# Output of a DFT surrogate for real and hypothetical materials (not calculations)

ML-r²SCAN+rVV10 with HSE06 band edges run on Zn(0001) contact to 1L WSi2N4 (remark: this method failed a lab check) finished: n-type Schottky barrier height = 1.0 eV
ML-r²SCAN+rVV10 with HSE06 band edges run on Rh(111) contact to 1L MoSe2 (remark: this method failed a lab check) finished: n-type Schottky barrier height = 0.9 eV
ML-r²SCAN+rVV10 with HSE06 band edges run on Mg(0001) contact to 1L SnSe2 (remark: this method failed a lab check) finished: n-type Schottky barrier height = 0.1 eV
ML-r²SCAN+rVV10 with HSE06 band edges run on graphite contact to 1L WSSe (Se side down) (remark: this method failed a lab check) finished: n-type Schottky barrier height = 1.2 eV
ML-r²SCAN+rVV10 with HSE06 band edges run on ZrSiSe contact to 1L PtTe2 (remark: this method failed a lab check) finished: n-type Schottky barrier height = 0.9 eV
ML-r²SCAN+rVV10 with HSE06 band edges run on VTe2 contact to 1L GaSe (remark: this method failed a lab check) finished: n-type Schottky barrier height = 1.4 eV
ML-r²SCAN+rVV10 with HSE06 band edges run on monolayer PdSe2 on Ta(111) (remark: this method failed a lab check) finished: n-type Schottky barrier height = 1.3 eV
ML-r²SCAN+rVV10 with HSE06 band edges run on Tl(0001) contact to 1L ZrSe2 (remark: this method failed a lab check) finished: n-type Schottky barrier height = 0.2 eV
ML-r²SCAN+rVV10 with HSE06 band edges run on monolayer arsenene on NbC(100) (remark: this method failed a lab check) finished: n-type Schottky barrier height = 0.3 eV
ML-r²SCAN+rVV10 with HSE06 band edges run on Ir(111) contact to 1L PdSe2 (remark: this method failed a lab check) finished: n-type Schottky barrier height = 1.1 eV
ML-r²SCAN+rVV10 with HSE06 band edges run on TiN(100) contact to 1L ZrS2 (remark: this method failed a lab check) finished: n-type Schottky barrier height = 0.3 eV
ML-r²SCAN+rVV10 with HSE06 band edges run on monolayer PtTe2 on RuAl(110) (remark: this method failed a lab check) finished: n-type Schottky barrier height = 1.0 eV
ML-r²SCAN+rVV10 with HSE06 band edges run on monolayer InSe on Pd(111) (remark: this method failed a lab check) finished: n-type Schottky barrier height = 0.7 eV
ML-r²SCAN+rVV10 with HSE06 band edges run on ZrSiTe contact to 1L ZrS2 (remark: this method failed a lab check) finished: n-type Schottky barrier height = 0.3 eV
ML-r²SCAN+rVV10 with HSE06 band edges run on Pt(110) contact to 1L SnS2 (remark: this method failed a lab check) finished: n-type Schottky barrier height = 0.3 eV
ML-r²SCAN+rVV10 with HSE06 band edges run on monolayer SnSe on Mo(110) (remark: this method failed a lab check) finished: n-type Schottky barrier height = 0.7 eV